At the ML-r2SCAN shifted to the HSE06 gap + SOC level, AuFS [R3m] shows an ordinary refractive index at 589 nm of 3.01.
According to ML-r2SCAN+U, Ca2CdO6Te [P21/c] (evaluated at temperature T = 300 K) has a κL of 2.66 W/(m·K).
At the ML-r2SCAN + SOC level, InBr2Cl [Pnna] shows a r2SCAN gap with SOC of 2.98 eV.
According to ML-r²SCAN, Ga2Ru2Y [I4/mmm] has a Poisson coefficient of 0.389.